Machine-learning estimates for real and hypothetical materials

Within ML-r²SCAN+rVV10, BaGeAs2 [I-42d] is found to have an E_f of -0.72 eV per atom.
Within ML-HSE06, NaLiSi10O21 [P-1] is found to have a predicted band gap of 6.66 eV.
Within ML-r2SCAN, Pb3Lu on a-ZrO2, with 4.5 O/nm² at the interface (remark: a learned potential made the glass; this method failed a lab check) is found to have a Φm,eff of 3.95 eV.
Within ML-r2SCAN, Y4CrIn5Fe5 [Amm2] is found to have a predicted band gap of 0.00 eV.
Within ML-HSE06, substitutional C on the As site in As2Te3 [C2/m, no. 12] (remark: further charges may be stable) is found to have an E(-/0) - E_VBM of 0.14 eV.
cubic CdSe(110) on cubic CeO2(110) was studied in ML-r²SCAN+rVV10 with HSE06 band edges, where its ΔEv (CdSe relative to CeO2) equals 1.88 eV.
A Rb-on-Hf antisite in rubidium scandium hafnium nitride RbSc3Hf2N6 [P63/mmc, no. 194] was studied in ML-r²SCAN with HSE06 band edges (remark: further charges may be stable), where its E(-/0) - E_VBM equals 0.43 eV.
The (010) surface of Pb2Fe3O8 [P-1] (from the bulk band edges) was studied in ML-r²SCAN+U, where its ionization potential (IP) equals 5.68 eV.
Substitutional P on the Si site in SnLi2SiS4 [Cm, no. 8] (at the defect's most favorable μ limit) was studied in ML-r²SCAN with HSE06 band edges (remark: further charges may be stable), where its formation energy (EF = Eg/2) equals 1.14 eV.
the interface between NiSi2 and GaN(0001) was studied in ML-r²SCAN with HSE06 band edges (remark: this method failed a lab check), where its Schottky barrier height for electrons equals 0.53 eV.
BaHI [Immm, no. 71] was studied in ML-r²SCAN+rVV10, where its shear modulus equals 15.8 GPa.
Ga9O3N7 [Cm, no. 8] was studied in ML-r2SCAN, where its shear modulus equals 89 GPa.
Within ML-r2SCAN, the (001) facet of Ga-Fe-Cu-Pd compound Ga2Fe12Cu2Pd21 [P-1, no. 2] is found to have a vacuum work function of 4.62 eV.
Within an ML model of the study of adsorption in HSE06+D4 (starting from r²SCAN's structures), the (100) facet of Rh-Cu-In compound Rh3CuIn4 [I4/mmm, no. 139] is found to have an energy of adsorption of oxygen from D4-corrected HSE06 of 0.77 eV.
glassy Al28.1Te13.2O38.7N19.9 was studied in ML-r2SCAN (remark: a learned potential made the glass), where its DC dielectric constant equals 13.0.
glassy Ga-Sn-Hf-O (cation ratio Ga:Sn:Hf = 53:29:18) was studied in ML-r2SCAN (remark: a learned potential made the glass), where its DC dielectric constant equals 13.8.
Within ML-r2SCAN, SrIn3(BO3)4 [R32] is found to have a predicted band gap of 0.00 eV.
Ba5Te4S [R3m] was studied in ML-HSE06+D3, where its E_f equals -2.05 eV per atom.
the strontium zirconium silver arsenide SrZrAg2As2 [Imm2, no. 44] was studied in ML-r2SCAN, where its predicted band gap equals 0.00 eV.
Within ML-r2SCAN, Pt3Ir2Al10DyCa3 (11-21) [P31m, no. 157] is found to have a vacuum work function of 3.81 eV.
Within ML-r²SCAN0, MgS2O7 [P-1, no. 2] (remark: without LO-TO splitting) is found to have an ω_max(Γ) of 1413 cm⁻¹.
glassy Sn-Nb-In-Zn-O (cation ratio Sn:Nb:In:Zn = 45:26:19:10) was studied in ML-r²SCAN+rVV10 (remark: a learned potential made the glass), where its formation energy E_f equals -2.08 eV per atom.
D03 LaMg3(100) on a hexagonal CdSe(10-10) substrate was studied in ML-r²SCAN+rVV10 with HSE06 band edges (remark: this method failed a lab check), where its Schottky barrier height for electrons equals -0.25 eV.
Within ML-HSEsol, BiLiNa3Cs3Br10 [R3, no. 146] is found to have an E_f of -1.59 eV per atom.
Within ML-r²SCAN+rVV10, the magnesium hafnium oxide MgHf3O6 [C2/m, no. 12] is found to have a bulk modulus B0 of 171 GPa.
Within ML-r2SCAN, crystalline MoAlC2 on a-HfO2, with 4.5 O/nm² at the interface (remark: a learned potential made the glass; this method failed a lab check) is found to have a Φm,eff of 4.02 eV.
Within ML-r2SCAN, TlBTe2 [I4/mcm, no. 140] (remark: without LO-TO splitting) is found to have an ω_max(Γ) of 542 cm⁻¹.
amorphous C31Si28N15B26 at 2.286 g/cm³ was studied in ML-r2SCAN (remark: a learned potential made the glass), where its DC dielectric constant equals 11.0.
The (100) facet of La-Co-Al compound LaCo2Al3 [Cmcm, no. 63] was studied in an ML model of the study of adsorption in HSE06 (starting from r²SCAN's structures), where its energy of adsorption of CO from the Heyd–Scuseria–Ernzerhof (HSE06) functional equals -2.22 eV.
Within ML-r²SCAN+rVV10, NiNaSn2Bi2 [P3m1] is found to have an E_f of -0.09 eV per atom.
Within ML-r²SCAN+rVV10, the interface between Zn(0001) and ZnTiO3(0001) (remark: this method failed a lab check) is found to have a work of separation (WoS) of 0.81 J/m².
Within ML-r2SCAN, Zr5Ti15As4Pd8 [I4/mcm] is found to have a free-carrier plasma frequency of 1.70 eV.